# Approximate values from a learned model (not calculations)

crystal	symmetry	case	method	remark	result
junction between SrSnO3 and SrTiO3 (substrate: Sr0.5Pb0.5TiO3(001))	-	-	an ML model of a dielectric-dependent hybrid + spin-orbit coupling	this method failed a lab check	valence band step from SrTiO3 to SrSnO3 -1.04 eV
YTl3Sb8S16Cl4	I-4	(102) surface, from the bulk band edges	ML-r2SCAN+rVV10	-	IP 5.90 eV